Output of a DFT surrogate for materials that may not exist (not simulated directly).

Hf3Mg3Sc14Nb2N13 in I4/mmm
functional: ML-r2SCAN meta-GGA
ε$_2$^inter(1 eV): 26.0